Output of a DFT surrogate for possibly hypothetical materials (not simulated directly)

monoclinic Te2H3Li2O5P (P21/c, no. 14) | ML-r2SCAN+rVV10 | valence-band hole effective mass: 2.7 m_e
rhombohedral Mo2Ca3O6N2 (R-3m, no. 166) | ML-r²SCAN | valence-band hole effective mass: 5 m_e
orthorhombic Fe2K2Cl7 (Imma, no. 74) | ML-r2SCAN+U+rVV10 | valence-band hole effective mass: 12 m_e
tetragonal V2CeCaO8 (P-421m, no. 113) | ML-r²SCAN | valence-band hole effective mass: 4 m_e
monoclinic CrYSbO6 (Cc, no. 9) | ML-r2SCAN+U | valence-band hole effective mass: 6 m_e
monoclinic C2H2BF3IN (P21/c, no. 14) | ML-r2SCAN+rVV10 | valence-band hole effective mass: 3.2 m_e
monoclinic AlCsP2O7 (C2, no. 5) | ML-r2SCAN+rVV10 | valence-band hole effective mass: 4 m_e
triclinic TeMo2SeS6Cl2 (P-1, no. 2) | ML-r2SCAN+rVV10 | valence-band hole effective mass: 3.0 m_e
monoclinic ordered Mg0.5Zn0.5Se (Cm, no. 8) | ML-r2SCAN+rVV10 | valence-band hole effective mass: 0.9 m_e
orthorhombic BeMgH4 (Pnma, no. 62) | ML-r²SCAN | valence-band hole effective mass: 1.2 m_e
hexagonal ordered Cd0.75Zn0.25Te (P63mc, no. 186) | ML-r2SCAN+rVV10 | valence-band hole effective mass: 0.7 m_e
orthorhombic CaTlNaCl4 (Imma, no. 74) | ML-r2SCAN+rVV10 | valence-band hole effective mass: 1.8 m_e
rhombohedral TaBa2BiO6 (R3, no. 146) | ML-r²SCAN | valence-band hole effective mass: 0.8 m_e
monoclinic Tl2La2TeN2O2 (P21/c, no. 14) | ML-r2SCAN+rVV10 | valence-band hole effective mass: 0.6 m_e
monoclinic LiTeO2N (P21/m, no. 11) | ML-r²SCAN | valence-band hole effective mass: 1.2 m_e
triclinic FeCoRbF6 (P-1, no. 2) | ML-r2SCAN+U | valence-band hole effective mass: 18 m_e